Properties predicted by machine learning for real and hypothetical materials

Ti2V4N3P3 in C2/c by ML-r2SCAN meta-GGA → RMS Fermi velocity 2.3 ×10⁵ m/s
Sr3YPd12 in P4/mmm by ML-r2SCAN meta-GGA → RMS Fermi velocity 4.1 ×10⁵ m/s
MnRh6Ca in P4/mmm by ML-r2SCAN meta-GGA → RMS Fermi velocity 3.1 ×10⁵ m/s
SrAg4Zn2 in I4/mmm by ML-r2SCAN meta-GGA → RMS Fermi velocity 8 ×10⁵ m/s
MgUMn3P in P63/mmc by ML-r2SCAN meta-GGA → RMS Fermi velocity 2.0 ×10⁵ m/s
VLiSn in I4/mmm by ML-r2SCAN meta-GGA → RMS Fermi velocity 3.4 ×10⁵ m/s
Mn16Al3In3GaSi in R-3m by ML-r2SCAN meta-GGA → RMS Fermi velocity 2.1 ×10⁵ m/s
TiTcMoCr in F-43m by ML-r2SCAN meta-GGA → RMS Fermi velocity 5.3 ×10⁵ m/s
CaCe2Y3Rh4 in P1 by ML-r2SCAN meta-GGA → RMS Fermi velocity 1.9 ×10⁵ m/s
Fe2CoP2 in C2/m by ML-r2SCAN meta-GGA → RMS Fermi velocity 2.3 ×10⁵ m/s
ordered Sn0.25Ge0.75As in P-6m2 by ML-r2SCAN meta-GGA → RMS Fermi velocity 5.6 ×10⁵ m/s
NiTi2S4 in Cm by ML-r2SCAN meta-GGA → RMS Fermi velocity 1.7 ×10⁵ m/s